Estimates, from a fitted model

For each compound: ML-estimated Debye temperature [K]; ML-estimated hardness [GPa]; ML-estimated melting point [K]; ML-estimated ΔH_f [eV/atom]; ML-estimated mean atomic volume [Å³]
Co8Se4Y3: 315, 4.8, 1517, -0.71, 16.0
Gd3In5: 194, 1.9, 1525, -0.62, 26
LaRbSn: 160, 1.4, 1296, -0.57, 40
Eu3O10Sn3: 472, 13, 2105, -2.73, 13.1
AsMgSe3: 211, 1.7, 902, -0.63, 24
Ca2IrO6Y: 457, 10, 2018, -2.66, 12.6
Na2MnSe2: 221, 1.0, 1157, -1.14, 25
Mg4W3Y2: 295, 3.3, 1436, 0.05, 21
Al0.468N0.56Ni2.872Cu0.1: 448, 4.8, 1465, -0.31, 10.6
Na0.3Rb0.7F: 266, 0.49, 984, -2.90, 19.4
Pd0.2Ru0.8: 472, 3.1, 2142, 0.04, 13.8
Al4SmTl: 297, 3.6, 1242, -0.31, 21
MoAl2Pt5: 298, 5.5, 1750, -0.74, 14.6
Fe2Ge3Yb2: 272, 5.3, 1362, -0.55, 17.6
MoSn2: 307, 3.7, 1492, -0.05, 20
As2BaFeMn: 269, 3.3, 1544, -0.73, 22